formula & space group & case & theory & close anti-site pair energy [eV] \\
\hline
Cu3TeS4 & I-42m & Te and Cu on each other's sites, charge: 0 & ML-DFT (r2SCAN) & 1.42 \\